A fitted model's guesses for known or invented materials

Q: What does ML-DFT-r2SCAN give for Li6Ir2Zn (space group R-3m)?
A: The calculated density is 6.5 g/cc.